Cs₄Rb₆Ge₅Te₂₅ [Cc], H interstitial defect by ML-r2SCAN with HSE06 band edges (remark: further charges may be stable) -> (+/0) donor level above the valence band 0.8 eV
SrLaPSe [P2/c], Se on P's site by ML-r2SCAN+rVV10 with HSE06 band edges (remark: further charges may be stable) -> (+/0) donor level above the valence band 1.3 eV
ZnO [P6₃mc], Li-on-Zn substitution by ML-hybrid DFT (HSE06) (remark: further charges may be stable) -> (+/0) donor level above the valence band 0.0 eV
ZnPdF₆ [R-3], Cr-on-Zn substitution by ML-r2SCAN with HSE06 band edges (remark: further charges may be stable) -> (+/0) donor level above the valence band 2.6 eV
InSb [P6₃mc], Ni-on-Sb substitution by ML-r2SCAN+rVV10 with HSE06 band edges (remark: further charges may be stable) -> (+/0) donor level above the valence band 0.0 eV
TlNb₃O₈ [Cmcm], Nb self-interstitial by ML-hybrid DFT (HSE06) (remark: further charges may be stable) -> (+/0) donor level above the valence band 3.3 eV
BiGdO₃ [Pna2₁], Cl-on-O substitution by ML-r2SCAN with HSE06 band edges (remark: further charges may be stable) -> (+/0) donor level above the valence band 3.0 eV
CaTe₂O₅ [P2₁/c], N-on-O substitution by ML-r2SCAN with HSE06 band edges (remark: further charges may be stable) -> (+/0) donor level above the valence band 1.4 eV
BaZnAsF [P4/nmm], As-on-F antisite by ML-r2SCAN with HSE06 band edges (remark: further charges may be stable) -> (+/0) donor level above the valence band 0.5 eV
AgIn₂PSe₂ [I-4m2], Sr-on-Ag substitution by ML-r2SCAN+rVV10 with HSE06 band edges (remark: further charges may be stable) -> (+/0) donor level above the valence band 0.8 eV
K2Li4S3 [C2/m], interstitial Li by ML-hybrid DFT (HSE06) (remark: further charges may be stable) -> (+/0) donor level above the valence band 3.8 eV
C2H5LiO6P2Zn [P21/c], S on O's site by ML-hybrid DFT (HSE06) (remark: further charges may be stable) -> (+/0) donor level above the valence band 0.8 eV